# Properties predicted by machine learning (not calculations)

a-Ge20Se43Sn9Te28 was studied in ML-r²SCAN+rVV10 (remark: a learned potential made the glass), where its formation energy equals -0.12 eV/atom. the InAlAs (In fraction 0.1875)–Al0.6875Ga0.3125As0.3125Sb0.6875 heterointerface grown on InP(001) was studied in ML-HSE06+SOC (remark: this method failed a lab check), where its hole barrier from the first layer into the second equals -0.68 eV. Within ML-r²SCAN with HSE06 band edges, silicon-site niobium in CuSi2P3 [#9] (in the growth that favours it most) (remark: further charges may be stable) is found to have a formation energy with Fermi level in mid gap of 2.53 eV. A silver vacancy in Ag2ZnSiTe4 [#82] (in the growth that favours it most) was studied in ML-r²SCAN+rVV10 with HSE06 band edges (remark: further charges may be stable), where its formation energy with Fermi level in mid gap equals -0.20 eV. Within ML-r²SCAN+rVV10 with HSE06 band edges, LiCoO2(10-14) [R-3m] deposited on FeS2(100) [Pa-3] is found to have a valence offset (film less substrate) of -0.19 eV. KY2AgO4 [#164] was studied in ML-r²SCAN, without spin-orbit coupling, over all directions, where its mean electron effective mass equals 0.98 electron masses. Within ML-r²SCAN+rVV10, amorphous Al44Ba26Sr21Ca9 oxynitride with 29% N (remark: a learned potential made the glass) is found to have a density of 4.23 g/cm³. a-Al0.58Ba0.25Zr0.17O1.46 was studied in ML-r²SCAN+rVV10 (remark: a learned potential made the glass), where its density equals 4.15 g/cm³. the Y15Cu16SbO48 (010) surface [#8] was studied in ML-r²SCAN, where its surface energy equals 1.48 J/m². Within ML-r²SCAN+rVV10 with HSE06 band edges, Al(110)/1L-SnS (remark: this method failed a lab check) is found to have an electron barrier of 0.75 eV. LuScCCl2 [P21/c] was studied in ML-r²SCAN+rVV10, where its mean electron effective mass equals 0.70 electron masses. Within ML-r²SCAN, N in Pd at 600 K is found to have a free energy of segregation to grain boundaries of -0.36 eV. Within ML-r²SCAN with HSE06 band edges, BeAu on AlGaN2(0001) (remark: this method failed a lab check) is found to have an electron barrier of 1.26 eV. Hf3Zr21GaNi3Bi8 [#189] was studied in ML-r²SCANh, where its estimated band gap equals 0.00 eV. a-Hf0.61Al0.36La0.03O1.805 was studied in ML-r²SCAN+rVV10 (remark: a learned potential made the glass), where its density equals 7.58 g/cm³. C3H6N2O4 [#14] was studied in ML-r²SCAN, where its mean electron effective mass equals 7.2 electron masses. Zr5Ge3 on CdSe(000-1) was studied in ML-r²SCAN, where its interface energy equals -0.46 J/m². A zinc-on-tellurium antisite defect in RbZnScTe3 [#63] was studied in ML-r²SCAN+rVV10 with HSE06 band edges (remark: further charges may be stable), where its transition level above valence band (+1/0) equals 0.70 eV. P63mc GaN(11-20) on P-3m1 MgI2(0001) was studied in ML-r²SCAN+rVV10 (remark: this method failed a lab check), where its work of separation equals 0.29 J/m². Within ML-r²SCAN+rVV10 with HSE06 band edges, Sb(0001) on YAlO3(100) (orthorhombic perovskite structure) is found to have an electron barrier of 3.80 eV. Within ML-r²SCAN+rVV10, InGaO3(0001) [P6_3/mmc] grown on Ba2MgWO6(110) [Fm-3m] (remark: this method failed a lab check) is found to have a work of separation of 1.41 J/m². the Ca0.5Pb0.5SnO3–SrHf0.5Ti0.5O3 heterointerface grown on SrTiO3(001) was studied in an ML model of a dielectric-dependent hybrid+SOC (remark: this method failed a lab check), where its electron barrier from the first layer into the second equals 0.17 eV. Vacancy-mediated oxygen self-diffusion in Na6NiSnRu3O12 [#62] (ion charge: -2, path: the easiest) was studied in ML-HSE06 on a learned potential's paths, where its migration barrier equals 1.27 eV. the GaSb–In0.625Ga0.375As0.5Sb0.5 heterointerface grown on InAs(001) was studied in ML-HSE06+SOC (remark: this method failed a lab check), where its hole barrier from the first layer into the second equals 0.20 eV.